Learned estimates of DFT results for real and hypothetical materials:

With ML-r²SCAN, we obtain for Sc5RuB4 [P4/mmm, #123] a plasma frequency of 4.1 eV.